Output of a DFT surrogate for materials that may not exist (not first-principles results):

formula & space group & method & modulus of rigidity (G) [GPa] \\
\hline
rhombohedral RhZnSr3O6 & R-3c & ML-DFT (r2SCAN) & 55 \\
rhombohedral Sn3Ge7Te4S9 & R-3 & ML-r2SCAN+rVV10 & 16.8 \\